Estimates for ideal, clean interfaces

Q: What does estimated r2SCAN+rVV10 give for hexagonal BaAgSb(10-10) on top of cubic K2SnCl6(110)?
A: The work of separation is 1.05 J/m².

Q: What does estimated r2SCAN+rVV10 give for bcc Cs(110) on top of cubic CdF2(110) (remark: this method failed a lab check: work of separation)?
A: The work of separation is 1.17 J/m².

Task: estimate the estimated r2SCAN+rVV10 result for I4/mmm In(101) on R-3m SmSI(0001) (remark: this method failed a lab check: work of separation).
Answer: work of separation 0.25 J/m²

Task: estimate the estimated r2SCAN+rVV10 result for A15 Nb3Te(100) on top of orthorhombic PtGe2(010).
Answer: work of separation 2.95 J/m²

Task: estimate the estimated r2SCAN+rVV10 result for B20 PdGa(110) on top of tetragonal Hf3Si2(100).
Answer: work of separation 3.8 J/m²

Q: What does estimated r2SCAN+rVV10 give for I4/mmm NbPd3(001) on F-43m GaAs(100) (remark: this method failed a lab check: work of separation)?
A: The work of separation is 2.96 J/m².

Task: estimate the estimated r2SCAN+rVV10 result for hexagonal Nb3Se4(11-20) on top of L12 Ni3Si(100).
Answer: work of separation 2.07 J/m²

Q: What does estimated r2SCAN+rVV10 give for Im-3m Fe(100) on I4/mmm MoSi2(101)?
A: The work of separation is 4.08 J/m².

Task: estimate the estimated r2SCAN+rVV10 result for cubic LaRu2(100) on top of cubic MgS(100) (remark: this method failed a lab check: work of separation).
Answer: work of separation 1.47 J/m²

Q: What does estimated r2SCAN+rVV10 give for the interface between TiAl(101) and NaCl(110) (rock salt type) (remark: this method failed a lab check: a work of adhesion's change between two substrates)?
A: The work of separation is 0.58 J/m².

Q: What does estimated r2SCAN+rVV10 give for C15 YRh2(100) on top of A15 Nb3Te(111)?
A: The work of separation is 3.92 J/m².

Q: What does estimated r2SCAN+rVV10 give for rhombohedral RbLuO2(0001) on top of trigonal MgAl2C2(0001)?
A: The work of separation is 0.21 J/m².